Machine-learning estimates, not calculations

I213 Hg3S2Cl2(100) on P4/nmm BiOCl(001) | ML-predicted r²SCAN+rVV10 | separation work: 0.23 J/m²
P4/mmm SrNb4O6(001) on Fm-3m Au(100) | ML-predicted r²SCAN+rVV10 | separation work: 1.76 J/m²
Cu(001) on TiN(110) (rock salt structure) | ML-predicted r²SCAN+rVV10 (remark: this method has passed no lab check, and failed one on pairs that react) | ideal work of separation (W_sep): 2.89 J/m²
CsCl-type NdCd(100)/cubic ScAl3(100) junction | ML-predicted r²SCAN+rVV10 | separation work: 2.17 J/m²
Fm-3m HfN(100) on Fm-3m Tl2PtCl6(100) | ML-predicted r²SCAN+rVV10 (remark: this method failed a lab check: work of separation) | separation work: 0.95 J/m²
Im-3m Nb(110) on P63mc GaN(11-20) | ML-predicted r²SCAN+rVV10 (remark: this method failed a lab check: work of separation) | separation work: 3.03 J/m²
tetragonal Hf2Si(001)/cubic HfC(100) junction | ML-predicted r²SCAN+rVV10 | separation work: 3.64 J/m²
cubic GaP(111)A/rhombohedral Ca2AsI(0001) junction | ML-predicted r²SCAN+rVV10 | separation work: 0.6 J/m²
cubic SrHg(111)/rhombohedral LiPb(01-12) junction | ML-predicted r²SCAN+rVV10 | separation work: 1.08 J/m²
rhombohedral RbLuSe2(0001)/β-NaN3(01-12) junction | ML-predicted r²SCAN+rVV10 | separation work: 0.22 J/m²
hexagonal AlB2(0001)/orthorhombic CaTiO3(010) junction | ML-predicted r²SCAN+rVV10 (remark: this method failed a lab check: work of separation) | separation work: 1.42 J/m²
I4/mcm Ni2B(101) on I41/a CaMoO4(101) | ML-predicted r²SCAN+rVV10 (remark: this method failed a lab check: work of separation) | separation work: 1.05 J/m²
δ-NbN(100)/rhombohedral RbLaS2(10-14) junction | ML-predicted r²SCAN+rVV10 (remark: this method failed a lab check: work of separation) | separation work: 0.83 J/m²
trigonal TiSe2(0001)/rhombohedral SmSI(0001) junction | ML-predicted r²SCAN+rVV10 (remark: this method failed a lab check: work of separation) | separation work: 0.16 J/m²
hexagonal Zr5Si3(10-10)/cubic InSb(110) junction | ML-predicted r²SCAN+rVV10 (remark: this method failed a lab check: work of separation) | separation work: 2.03 J/m²
1T-PtTe2(0001)/orthorhombic Ru2Si(001) junction | ML-predicted r²SCAN+rVV10 | separation work: 1.58 J/m²
bcc Cr(100)/L12 ThRh3(111) junction | ML-predicted r²SCAN+rVV10 | separation work: 3.58 J/m²
L10 MnPt(001)/cubic ZnGa2O4(100) junction | ML-predicted r²SCAN+rVV10 (remark: this method failed a lab check: work of separation) | separation work: 2.93 J/m²
Pm-3m NbIr3(110) on P-3m1 AgScSe2(0001) | ML-predicted r²SCAN+rVV10 (remark: this method failed a lab check: work of separation) | separation work: 2.16 J/m²
orthorhombic V3B4(001)/fcc Cu(110) junction | ML-predicted r²SCAN+rVV10 | separation work: 3.93 J/m²
cubic TaN(100)/tetragonal MnF2(100) junction | ML-predicted r²SCAN+rVV10 (remark: this method failed a lab check: work of separation) | separation work: 1.29 J/m²
Pm-3n V3Sn(110) on Fm-3m Au(110) | ML-predicted r²SCAN+rVV10 | separation work: 4.45 J/m²
P63/mmc Zn(10-10) on Pnma GdAlO3(110) | ML-predicted r²SCAN+rVV10 (remark: this method failed a lab check: work of separation) | separation work: 0.87 J/m²
Fm-3m NdS(100) on Pa-3 ZnSe2(100) | ML-predicted r²SCAN+rVV10 (remark: this method failed a lab check: work of separation) | separation work: 1.31 J/m²
cubic Nb3Sn(100)/B2 TbMg(110) junction | ML-predicted r²SCAN+rVV10 | separation work: 2.43 J/m²
Pm-3m TbHg(110) on P63/mmc CuS(0001) | ML-predicted r²SCAN+rVV10 | separation work: 2.81 J/m²
hexagonal LiPd(0001)/rhombohedral Ga2O3(0001) junction | ML-predicted r²SCAN+rVV10 (remark: this method failed a lab check: work of separation) | separation work: 2.67 J/m²
P42/mnm RuO2(100) on P6/mmm ThNi2(10-11) | ML-predicted r²SCAN+rVV10 | separation work: 3.74 J/m²
trigonal IrGe4(10-10)/orthorhombic AlGaN2(010) [wurtzite (10-10)] junction | ML-predicted r²SCAN+rVV10 (remark: this method failed a lab check: work of separation) | separation work: 1.81 J/m²
tetragonal TiAl(110)/tetragonal TiSb2(110) junction | ML-predicted r²SCAN+rVV10 | separation work: 2.14 J/m²
hexagonal WC(10-10)/orthorhombic LaFeO3(100) junction | ML-predicted r²SCAN+rVV10 (remark: this method failed a lab check: work of separation) | separation work: 1.35 J/m²
orthorhombic ZrGe2(010)/orthorhombic Zr2Se(100) junction | ML-predicted r²SCAN+rVV10 | separation work: 2.37 J/m²